Surrogate-model predictions

Ba₂Nb₅O₉(001) [P4/mmm]/VB(010) [Cmcm] by ML-estimated r2SCAN+rVV10 -> W_sep 4.58 J m⁻²
TaRu(111) [P4/mmm]/Pt₃Ge₂(100) [Pnma] by ML-estimated r2SCAN+rVV10 -> W_sep 4.36 J m⁻²
Rh(111) [Fm-3m]/In₂Ge₂O₇(110) [C2/m] by ML-estimated r2SCAN+rVV10 (remark: this method failed a lab check: work of separation) -> W_sep 1.6 J m⁻²
B-terminated NbB₂(0001) covered by Sr(001) by ML-estimated r2SCAN+rVV10 (remark: this method has passed no lab check, and failed one on pairs that react) -> W_sep 2.59 J m⁻²
Fm-3m Co2FeSi(111) on I4/mmm VNi3(001) by ML-estimated r2SCAN+rVV10 -> W_sep 5.05 J m⁻²
SrGa₄(103) [I4/mmm]/LaSe(100) [Fm-3m] by ML-estimated r2SCAN+rVV10 -> W_sep 1.19 J m⁻²
NbIr₃(110) [Pm-3m]/TaS₂(0001) [P6₃/mmc] by ML-estimated r2SCAN+rVV10 -> W_sep 2.25 J m⁻²
Cd(0001) on Ni2Si(101) (Co2Si structure) by ML-estimated r2SCAN+rVV10 (remark: this method has passed no lab check, and failed one on pairs that react) -> W_sep 2 J m⁻²
Pm-3m CsPbF3(100) on I4/mmm Ba3In2O6(001) by ML-estimated r2SCAN+rVV10 -> W_sep 0.63 J m⁻²
Im-3m W(110) on C2/m Al2O3(100) by ML-estimated r2SCAN+rVV10 (remark: this method failed a lab check: work of separation) -> W_sep 0.93 J m⁻²
TiH₂(112) [I4/mmm]/IrGe₄(10-11) [P3₁21] by ML-estimated r2SCAN+rVV10 -> W_sep 1.73 J m⁻²
SrTl(100) [Pm-3m]/Ba₃MgNb₂O₉(01-11) [P-3m1] by ML-estimated r2SCAN+rVV10 (remark: this method failed a lab check: work of separation) -> W_sep 2.37 J m⁻²